Surrogate-model predictions

## Pm-3m SrMg(100) on Pnma SrCaGe(001)
ML-estimated r2SCAN+rVV10 results
remark: this method failed a lab check: work of separation
interface separation energy: 1.06 J m-2

## Ce (001)/Li2SiO3 (100) interface
ML-estimated r2SCAN+rVV10 results
remark: this method failed a lab check: a work of adhesion's change between two substrates
work of interfacial separation per unit area: 0.85 J m-2

## hexagonal Co (10-10)/monoclinic Ta6S (001) interface
ML-estimated r2SCAN+rVV10 results
interface separation energy: 4.45 J m-2

## hexagonal WC (10-10)/hexagonal ScTe (10-11) interface
ML-estimated r2SCAN+rVV10 results
interface separation energy: 2.57 J m-2